Surrogate-model predictions

estimated r2SCAN+rVV10 gives an orthorhombic BaPd (010)/orthorhombic LaAsTe (101) junction (remark: this method failed a lab check: work of separation) a work of separation of 0.82 J/m2. estimated r2SCAN+rVV10 predicts that a FeB-type ZrGe (010)/hexagonal Ta3AlC2 (0001) junction has a work of separation of 3.75 J/m2. estimated r2SCAN+rVV10 predicts that an orthorhombic NiSi (111)/trigonal Hf2N2S (0001) junction (remark: this method failed a lab check: work of separation) has a work of separation of 1.98 J/m2. estimated r2SCAN+rVV10 gives a fcc Pt (110)/fluorite-type PtIn2 (111) junction a work of separation of 3.39 J/m2. estimated r2SCAN+rVV10 predicts that a bcc W (110)/cubic MgAu (111) junction has a work of separation of 3.09 J/m2. estimated r2SCAN+rVV10 gives Fm-3m Li3Sb(111) on P2/c ScTaO4(010) a work of separation of 0.89 J/m2. estimated r2SCAN+rVV10 gives an orthorhombic ScGe (010)/tetragonal Zr3Ge (100) junction a work of separation of 2.58 J/m2. estimated r2SCAN+rVV10 gives Fm-3m LaTe(100) on F-43m YNiSb(100) (remark: this method failed a lab check: work of separation) a work of separation of 1.85 J/m2.